Estimated by a model fitted to DFT

Task: estimate the surrogate r2SCAN+rVV10 result for cubic BP(110) on orthorhombic BaCO3(001).
Answer: work of separation per unit area 0.35 J/m²